# Learned estimates of DFT results for real and hypothetical materials

We ran ML-r2SCAN on Ti₂B₃Bi(112) surface (space group No. 63) and found that its surface energy is 1.0 J/m².

When Tl₃RbSi₄Te₄Se₂₄ (space group No. 25) is calculated with ML-HSE06, the estimated band gap is 1.7 eV.